Learned estimates of DFT results for materials that may not exist (not first-principles results):

Crystal	Symmetry	Case	Theory	Remark	Result
HfSnO4	Cmmm	In on Sn's site	ML-DD-RSH-CAM	further charges may be stable	acceptor ionization energy (0/-1) 1.56 eV
CLa2PdRu	P4/mmm, No. 123	-	ML-DFT-r2SCAN	-	plasma energy ħω_p 4.52 eV